{"formula": "cubic InP (110) on hexagonal Nd2O3 (0001)", "xc": "ML-r2SCAN+rVV10", "remark": "this method failed a lab check", "work of separation W_sep [J/m²]": 0.83}
{"formula": "cubic SrTiO3 (110) on cubic GaSb (110), fit 2", "xc": "ML-r2SCAN+rVV10", "remark": "this method failed a lab check", "work of separation W_sep [J/m²]": 0.71}
{"formula": "body-centered cubic Li (110) on rhombohedral Ba3As2O8 (0001)", "xc": "ML-r2SCAN+rVV10", "remark": "this method failed a lab check", "work of separation W_sep [J/m²]": 0.58}
{"formula": "orthorhombic PtSi (100) on monoclinic NdNbO4 (010)", "xc": "ML-r2SCAN+rVV10", "remark": "this method failed a lab check", "work of separation W_sep [J/m²]": 1.07}
{"formula": "orthorhombic InS (010) on trirutile MgSb2O6 (101)", "xc": "ML-r2SCAN+rVV10", "remark": "this method failed a lab check", "work of separation W_sep [J/m²]": 1.27}
{"formula": "tetragonal TiAlN2 (001) [rock salt (100)] on tetragonal RuIn3 (100)", "xc": "ML-r2SCAN+rVV10", "remark": "this method failed a lab check", "work of separation W_sep [J/m²]": 1.73}
{"formula": "cubic SrO (100) on cubic SiGe (110)", "xc": "ML-r2SCAN+rVV10", "remark": "this method failed a lab check", "work of separation W_sep [J/m²]": 0.74}
{"formula": "tetragonal Zr3GeO8 (001) on cubic BaSnO3 (110)", "xc": "ML-r2SCAN+rVV10", "remark": "this method failed a lab check", "work of separation W_sep [J/m²]": 1.99}
{"formula": "P-6m2 MoP(10-11) on P63/mmc Ti(0001)", "xc": "ML-r2SCAN+rVV10", "remark": "this method failed a lab check", "work of separation W_sep [J/m²]": 4.94}
{"formula": "body-centered cubic Na (110) on cubic SrSe (100)", "xc": "ML-r2SCAN+rVV10", "remark": "this method failed a lab check", "work of separation W_sep [J/m²]": 0.36}
{"formula": "tetragonal KAlF4 (001) on tetragonal SrO2 (001)", "xc": "ML-r2SCAN+rVV10", "remark": "this method failed a lab check", "work of separation W_sep [J/m²]": 0.26}
{"formula": "orthorhombic HfSi (001) on TaN (11-20) (P-62m)", "xc": "ML-r2SCAN+rVV10", "remark": "this method failed a lab check", "work of separation W_sep [J/m²]": 2.55}
{"formula": "tetragonal AgGaS2 (101) on tetragonal W2B (001)", "xc": "ML-r2SCAN+rVV10", "remark": "this method failed a lab check", "work of separation W_sep [J/m²]": 2.72}
{"formula": "I41/a CaZnF4(001) on P63/mmc MoTe2(0001)", "xc": "ML-r2SCAN+rVV10", "remark": "this method failed a lab check", "work of separation W_sep [J/m²]": 0.29}
{"formula": "rhombohedral NaHoS2 (10-14) on trigonal Mg4Ta2O9 (0001)", "xc": "ML-r2SCAN+rVV10", "remark": "this method failed a lab check", "work of separation W_sep [J/m²]": 1.09}
{"formula": "orthorhombic WP2 (010) on hexagonal Ti2AlC (0001)", "xc": "ML-r2SCAN+rVV10", "remark": "this method failed a lab check", "work of separation W_sep [J/m²]": 4.08}
{"formula": "orthorhombic GeSe (100) on rhombohedral MnTiO3 (01-12), fit 2", "xc": "ML-r2SCAN+rVV10", "remark": "this method failed a lab check", "work of separation W_sep [J/m²]": 0.63}
{"formula": "cubic BaF2 (111) on cubic Si (100), fit 2", "xc": "ML-r2SCAN+rVV10", "remark": "this method failed a lab check", "work of separation W_sep [J/m²]": 0.69}
{"formula": "hcp Er (0001) on hexagonal La (0001)", "xc": "ML-r2SCAN+rVV10", "remark": "this method failed a lab check", "work of separation W_sep [J/m²]": 2.10}
{"formula": "fcc Cu (100) on monoclinic Y2GeO5 (20-1)", "xc": "ML-r2SCAN+rVV10", "remark": "this method failed a lab check", "work of separation W_sep [J/m²]": 1.01}
{"formula": "cubic HfN (100) on tetragonal MgAs4 (103)", "xc": "ML-r2SCAN+rVV10", "remark": "this method failed a lab check", "work of separation W_sep [J/m²]": 1.48}
{"formula": "hexagonal GaN (11-20) on cubic SrS (100)", "xc": "ML-r2SCAN+rVV10", "remark": "this method failed a lab check", "work of separation W_sep [J/m²]": 0.77}
{"formula": "cubic SrF2 (111) on cubic antiperovskite Ca3PN (110)", "xc": "ML-r2SCAN+rVV10", "remark": "this method failed a lab check", "work of separation W_sep [J/m²]": 0.48}
{"formula": "R32 Ni3Se2(10-11) on P63/mmc RhTe(10-10)", "xc": "ML-r2SCAN+rVV10", "remark": "this method failed a lab check", "work of separation W_sep [J/m²]": 0.77}